# Approximate values from a learned model for possibly hypothetical materials

Ca2In5Al3 (P-4m2); ML-r²SCAN; bare plasma frequency ω_pl 4.31 eV
Cs3Bi7Se12 (Cm, No. 8), H interstitial; an ML model of the study of a defect (r2SCAN+rVV10, against HSE06's band edges) (remark: further charges may be stable); E_form (mid-gap Fermi level, growth conditions favoring the defect) 0.88 eV
S-Ge-Si-Se glass (34 at.% Ge, 12 at.% Si and 6 at.% Se, balance S); ML-r2SCAN+rVV10 (remark: a learned potential made the glass); elastic modulus (E) 25.7 GPa
AcVO4 (Fddd, No. 70); ML-r²SCAN; predicted E_g 3.79 eV
amorphous Sb33Ag13Se54; ML-r2SCAN+rVV10 (remark: a learned potential made the glass); formation energy -0.15 eV per atom
double-layer ScAgP2S6; ML-r2SCAN+rVV10 (remark: this method failed a lab check); work of adhesion (W_ad) 0.242 J/m2
Cd3Be11Te14 (P-4m2); ML-r2SCAN+rVV10; B_0 56 GPa
BaCdSiTe4 (Cm, No. 8); ML-r2SCAN+rVV10 (remark: without LO-TO splitting); highest-frequency Γ mode without LO–TO splitting 367 cm^-1
GaAsP (P fraction 0.125)/In0.4375Al0.5625As0.375P0.625 heterostructure on In0.25Ga0.75P(001); ML-HSE06 with spin–orbit coupling (remark: this method failed a lab check); barrier height for electrons going from GaAs0.875P0.125 to In0.4375Al0.5625As0.375P0.625 -0.17 eV
Cu4AuAs3 (Imm2, No. 44); ML-r2SCAN, quasi-harmonic to first order; direction-averaged linear expansion coefficient α_L(300 K) computed with the r2SCAN functional 16.2 ppm/°C
PbRaRuO4 (P2_1/m, No. 11); ML-r2SCAN+U; hole eff. mass 8.4 m₀
La6Se5S (1 1 -1) surface (C2/m, No. 12); ML-r2SCAN+rVV10; work function φ 2.58 eV
NiAlCrO4 (P-1, No. 2); ML-r²SCAN; hole eff. mass 6.5 m₀
TiSn2WO6 (R3m, No. 160); ML-HSE; ε_∞ 7.37
Li3LaAs2 (R-3m, No. 166); ML-r²SCAN; hole eff. mass 0.47 m₀
aluminum boron zirconium oxide glass (Al0.47B0.38Zr0.15O1.575); ML-r2SCAN+rVV10 (remark: a learned potential made the glass); volumetric mass density 3.18 g/cm³